Machine-learning estimates, not calculations

With ML-estimated hybrid DFT (HSE06), we obtain for the copper–barium complex (Cu_Hf–Ba_Hf) in m-HfO2 an association energy (> 0 is attractive) for (Ba_Hf–Cu_Hf)⁰ formed from Ba_Hf⁰ + Cu_Hf⁰ of 1.88 eV.
Calculations on C on Al's site next to Re on Al's site in α-Al2O3 (R-3c) with surrogate hybrid DFT (HSE06) yield an association energy (> 0 is attractive) for neutral pair from neutral constituents of 1.93 eV.